Within ML-r2SCAN, Mo3SiSr (I4mm) is found to have an interband ε2 (5 eV) of 9.
NbMnSi (P-62m) was studied in ML-r2SCAN, where its isochoric specific heat at 298 K equals 0.37 J/(g K).